Machine-learning estimates, not calculations

Q: What does surrogate r2SCAN+rVV10 give for a film of Fe(110) [Im-3m] on BaMg2Bi2(10-11) [P-3m1] (remark: this method failed a lab check: work of separation)?
A: The ideal work of separation is 1.48 J/m².

Task: estimate the surrogate r2SCAN+rVV10 result for a film of MgPd(110) [Pm-3m] on CaBr2(010) [Pnnm] (remark: this method failed a lab check: work of separation).
Answer: ideal work of separation 0.47 J/m²

Task: estimate the surrogate r2SCAN+rVV10 result for LiYF4(112) (scheelite type) with a La(111) overlayer (remark: this method failed a lab check: a work of adhesion's change between two substrates).
Answer: ideal work of separation 0.71 J/m²

Task: estimate the surrogate r2SCAN+rVV10 result for a film of Ru5Si3(110) [Pbam] on HoHg(100) [Pm-3m].
Answer: ideal work of separation 3.9 J/m²

Q: What does surrogate r2SCAN+rVV10 give for a film of Y2C3(110) [I-43d] on SrP(10-10) [P-62m] (remark: this method failed a lab check: work of separation)?
A: The ideal work of separation is 1.72 J/m².

Q: What does surrogate r2SCAN+rVV10 give for a film of TaP(101) [I41md] on Na(110) [Im-3m]?
A: The ideal work of separation is 1.77 J/m².

Task: estimate the surrogate r2SCAN+rVV10 result for a film of AlP(111)B [F-43m] on Ag2ZnSiS4(010) [Pc].
Answer: ideal work of separation 0.63 J/m²

Q: What does surrogate r2SCAN+rVV10 give for a film of Fe(110) [Im-3m] on TiAlN2(110) [P4/mmm] [rock salt (100)]?
A: The ideal work of separation is 2.45 J/m².

Q: What does surrogate r2SCAN+rVV10 give for a film of BAs(100) [F-43m] on Zr3GeO8(001) [I-42m]?
A: The ideal work of separation is 2.01 J/m².

Q: What does surrogate r2SCAN+rVV10 give for Al2SiO5(001) (andalusite type) with a Sn(100) overlayer (remark: this method failed a lab check: a work of adhesion's change between two substrates)?
A: The ideal work of separation is 0.55 J/m².

Q: What does surrogate r2SCAN+rVV10 give for a film of MnF2(100) [P42/mnm] on Cs2HgO2(001) [I4/mmm]?
A: The ideal work of separation is 0.29 J/m².

Q: What does surrogate r2SCAN+rVV10 give for a film of Cu3Au(100) [Pm-3m] on Co2FeGa(100) [Fm-3m]?
A: The ideal work of separation is 3.56 J/m².